Machine-learning estimates for known or invented materials

compound & space group & case & method & remark & result \\
\hline
Al$_{4}$PtO$_{8}$ & C2/m & - & ML-r²SCAN & - & electronic permittivity 3.67 \\
Nb$_{4}$Al$_{3}$BC$_{2}$O & P4mm & - & ML-r²SCAN & - & plasma frequency 3.50 eV \\
Ba solute in Al at 500 K & - & - & ML-r²SCAN & - & free energy of segregation to grain boundaries -2.25 eV \\
GeO$_{2}$ (100) (P4$_{2}$/mnm)/Th$_{2}$N$_{2}$Te (101) (I4/mmm) heterojunction & - & - & ML-r²SCAN+rVV10 with HSE06 band edges & - & valence offset (film less substrate) -4.13 eV \\
Co$_{75}$Ta$_{8}$Si$_{17}$ glass & - & - & ML-r²SCAN & a learned potential made the glass & density 9.23 g/cm³ \\
monolayer Bi2Te3 on Td-WTe2 & - & - & ML-r²SCAN+rVV10 & - & unrelaxed work of separation 0.25 J/m² \\
BaLaMgWO$_{6}$ & I$\bar{4}$ & (121)-oriented surface, from the bulk band edges & ML-r²SCAN & - & ionization energy 3.59 eV \\
GdIrSb & Pnma & - & ML-r²SCAN+rVV10 & - & shear modulus 56 GPa \\
Ca$_{2}$Au$_{4}$Zn$_{3}$Sn & Imm2 & (010)-oriented surface & ML-r²SCAN & - & surface energy 0.81 J/m2 \\
InNbO$_{4}$ (110) (P2/c)/ScNbO$_{4}$ (110) (P2/c) stack & - & - & ML-r²SCAN+rVV10 & this method failed a lab check & work of separation 2.33 J/m² \\
In$_{0.3125}$Ga$_{0.6875}$P–Si$_{0.15625}$Ge$_{0.84375}$ heterointerface, coherently strained to (001)-oriented Si$_{0.75}$Ge$_{0.25}$ & - & - & ML-HSE06 + spin-orbit coupling & this method failed a lab check & electron barrier from the first layer into the second -0.14 eV \\
Rb$_{4}$WS$_{5}$ & P2$_{1}$ & - & ML-r²SCAN & - & mean electron mass 2.76 m_e \\
LuBi(BS$_{3}$)$_{2}$ & R$\bar{3}$ & (01$\bar{1}$2)-oriented surface & ML-r²SCAN & - & surface energy 0.27 J/m2 \\
ZrSiS–ML SnS interface & - & - & ML-r²SCAN+rVV10 & - & unrelaxed work of separation 0.35 J/m² \\
ZrTe (10$\bar{1}$1) (P$\bar{6}$m2)/Mg$_{2}$SiO$_{4}$ (100) (Pnma) Schottky contact & - & - & ML-r²SCAN+rVV10 with HSE06 band edges & this method failed a lab check & electron barrier 1.84 eV \\
Si$_{46}$As$_{15}$Te$_{12}$Se$_{27}$ glass & - & - & ML-r²SCAN & a learned potential made the glass & static dielectric constant 10.0 \\